Surrogate-model predictions (not simulated directly)

ML-r2SCAN meta-GGA run on HfNbBi2 [Amm2] finished: bulk resistivity at room temperature = 91 μΩ cm
ML-r2SCAN meta-GGA run on Nd2Y2Sc3Ga3Sb10 [Pmn21] finished: bulk resistivity at room temperature = 37.1 μΩ cm